Estimates for ideal, clean interfaces

## film of orthorhombic Pb2OClF (010) on kesterite Cu2ZnGeTe4 (001)
estimated r2SCAN+rVV10 results
work of separation per unit area: 0.38 J/m2

## film of hexagonal VB2 (10-12) on orthorhombic SrHfO3 (010)
estimated r2SCAN+rVV10 results
remark: this method failed a lab check: work of separation
work of separation per unit area: 2.62 J/m2